Estimated by a model fitted to DFT

[estimated r2SCAN+rVV10] film of Nb₄AlC₃(0001) (P6₃/mmc) on CaMg₂N₂(101̄1) (P3̄m1) (remark: this method failed a lab check: work of separation): work of separation = 1.3 J m-2
[estimated r2SCAN+rVV10] film of Os(0001) (P6₃/mmc) on InP(110) (F4̄3m) (remark: this method failed a lab check: work of separation): work of separation = 2.8 J m-2